Formula & Functional & Remark & Result \\
\hline
B₂O₃(011̄1)/FeBO₃(0001) & ML-r2SCAN+rVV10 & this method failed a lab check & W_sep 0.7 J/m2 \\
Al₀.₇₆Hf₀.₁₃Zr₀.₁₁O₁.₄₇₈N₀.₀₉₄ glass & ML-r2SCAN+rVV10 & a learned potential made the glass & formation energy -3.2 eV/atom \\